Neural-network predictions for possibly hypothetical materials

| compound | method | remark | hole barrier from the first layer into the second [eV] |
|---|---|---|---|
| β-In0.25Ga1.75O3/β-Al1.5In0.5O3 on β-Al0.75In0.5Ga0.75O3(010) | an ML model of a dielectric-dependent hybrid with spin–orbit coupling | this method failed a lab check | 0.22 |
| SrTiO₃/SrHfₓSn₁₋ₓO₃ (x = 0.25) on SrTiO₃(001) | an ML model of a dielectric-dependent hybrid with spin–orbit coupling | this method failed a lab check | 1.01 |
| β-(AlₓGa₁₋ₓ)₂O₃ (x = 0.75)/β-Al₀.₂₅In₀.₂₅Ga₁.₅O₃ on β-Al₀.₇₅In₀.₂₅GaO₃(010) | an ML model of a dielectric-dependent hybrid with spin–orbit coupling | this method failed a lab check | -0.15 |
| PbTi0.25Ge0.75O3/PbTiO3 on GdScO3(001) | an ML model of a dielectric-dependent hybrid with spin–orbit coupling | this method failed a lab check | -0.24 |
| LaScₓIn₁₋ₓO₃ (x = 0.25)/SrZrO₃ on La₀.₅Bi₀.₅LuO₃(001) | an ML model of a dielectric-dependent hybrid with spin–orbit coupling | this method failed a lab check | 0.58 |
| β-Al₀.₂₅In₀.₅Ga₁.₂₅O₃/β-(AlₓGa₁₋ₓ)₂O₃ (x = 0.375) on β-Al₀.₇₅Ga₁.₂₅O₃(010) | an ML model of a dielectric-dependent hybrid with spin–orbit coupling | this method failed a lab check | 0.19 |
| BaTiO₃/PbSnₓTi₁₋ₓO₃ (x = 0.5) on BaTiO₃(001) | an ML model of a dielectric-dependent hybrid with spin–orbit coupling | this method failed a lab check | -0.61 |
| BaSnO₃/SrTiO₃ on LaAl₀.₇₅In₀.₂₅O₃(001) | an ML model of a dielectric-dependent hybrid with spin–orbit coupling | this method failed a lab check | -0.86 |
| β-AlInₓGa₁₋ₓO₃ (x = 0.25)/β-Al₀.₇₅In₀.₅Ga₀.₇₅O₃ on β-Al₀.₅In₀.₅GaO₃(010) | an ML model of a dielectric-dependent hybrid with spin–orbit coupling | this method failed a lab check | -0.08 |
| β-Al₁.₂₅In₀.₅Ga₀.₂₅O₃/β-(AlₓGa₁₋ₓ)₂O₃ (x = 0.25) on β-Al₀.₂₅In₀.₂₅Ga₁.₅O₃(010) | an ML model of a dielectric-dependent hybrid with spin–orbit coupling | this method failed a lab check | -0.24 |
| SrSnₓTi₁₋ₓO₃ (x = 0.25)/PbHfO₃ on SrTiO₃(001) | an ML model of a dielectric-dependent hybrid with spin–orbit coupling | this method failed a lab check | -0.90 |
| β-Al0.25Ga1.75O3/β-Al1.25In0.25Ga0.5O3 on β-AlIn0.25Ga0.75O3(−201) | an ML model of a dielectric-dependent hybrid with spin–orbit coupling | this method failed a lab check | 0.08 |